Estimates for ideal, clean interfaces

TbZn(110) [Pm-3m]/MoTe2(001) [P21/m] interface by ML-predicted r2SCAN+rVV10 -> work of separation per unit area 1.51 J/m2
R-3m Bi3Se4(0001) on I4/mmm La2O2Te(102) by ML-predicted r2SCAN+rVV10 (remark: this method failed a lab check: work of separation) -> work of separation per unit area 0.38 J/m2
I4/mmm VNi3(101) on I41/amd Mo2N(101) by ML-predicted r2SCAN+rVV10 -> work of separation per unit area 5.99 J/m2
Cmme Pb2OClF(010) on Fm-3m Li2S(110) by ML-predicted r2SCAN+rVV10 -> work of separation per unit area 0.58 J/m2